About these data: all values are estimated by a machine-learned model of the named method and are neither calculated nor measured. Some random noise has been added.

According to ML-predicted HSE06 hybrid DFT, the binding energy (positive if they attract) (between neutral defects) for a complex of Zr in an interstitial position and Pd in an interstitial position (Zr$_\text{i}$–Pd$_\text{i}$) in diamond-cubic germanium (Fd$\bar{3}$m) equals 1.4 eV.
For a system consisting of a vacancy whose nearest neighbours include two Sb in Si-I after capturing zinc at an interstitial site, the ML-predicted HSE06 hybrid DFT interstitial trapping energy (energy before capture minus energy after, neutral charge states throughout) is 4.66 eV.
Turning to Cu (111) on LiNbO$_3$ (11-20) with an amount of oxygen equivalent to 0.27 ML trapped beneath the film (remark: this method failed a lab check: a work of adhesion's change between two substrates), the ML-predicted r2SCAN+rVV10 relaxed separation energy per unit area amounts to about 1.24 J/m2.
We report the ML-predicted r2SCAN meta-GGA segregation energy (dopant energy at the best interface site minus that inside the semiconductor) for the zinc interstitial sitting between the Y$_2$Au film and the Si (001) surface (remark: an idealized interface) as -2.9 eV.
In ML-predicted r2SCAN+rVV10, the film-substrate work of separation (including relaxation, with the impurity remaining on the surface where it is more stable) associated with In (101) on La-terminated La$_2$SiO$_5$ (010) with 4.0e14 atoms/cm² of boron where the two meet (remark: this method failed a lab check: a work of adhesion's change between two substrates) is 0.5 J/m2.
The ML-predicted HSE06 hybrid DFT binding energy (positive if they attract) (between neutral defects) for the complex formed by an In monovacancy and a Pt-on-In substitution in CuAu-I ordered In0.5Ga0.5As (ordered alloy structure) is -0.04 eV.
